Approximate values from a learned model for known or invented materials (not calculations)

## Sr₃Co₂O₆(112̄0) (No. 167)
ML-r2SCAN+U results
ionization potential: 3.2 eV

## InGaO3 (P63/mmc), (11-20) surface
ML-r2SCAN meta-GGA results
ionization potential: 6.4 eV